Predictions of a model fitted to DFT for real and hypothetical materials:

Calculations on Sc6MgIn (space group No. 12) with ML-r2SCAN yield a predicted energy band gap of 0.00 eV.

With ML-r2SCAN, we obtain for Hf4SiN2 (space group No. 63) a predicted energy band gap of 0.00 eV.

Calculations on Y3Zr8V6AgRh (space group No. 156) with ML-r2SCAN yield a predicted energy band gap of 0.00 eV.

With ML-r2SCAN, we obtain for Zn2SbAu2F7 (space group P-4m2) a predicted energy band gap of 0.00 eV.